The ML-estimated direct gap exhibited by rubidium phosphide (Rb₃P) is 0.68 eV.

Ba₂CuMo₀.₅S₀.₅O₆ is associated with an ML-estimated Debye temperature of 327 kelvin.

The ML-estimated highest optical mode frequency of Sc2Mn2Cr2Te5Se3 is on the order of 8.6 THz.

Al0.99Co0.01P, ML-estimated band gap: 2.49 eV (RT)

The ML-estimated ion-clamped dielectric constant of magnesium barium oxide (Mg₀.₃₉Ba₀.₆₁O) is usually quoted as 3.58.

# ML-estimated lattice thermal conductivity κ_L of cerium copper silicide (Ce₂Cu₃Si₅): 6.0 W/(m K)

Similarly, the ML-estimated direct band gap of tin indium sulfide (Sn₀.₈In₀.₂S) is 1.61 eV.

By comparison, the ML-estimated transverse sound velocity of SmV8Ru is 2.86 mm/μs.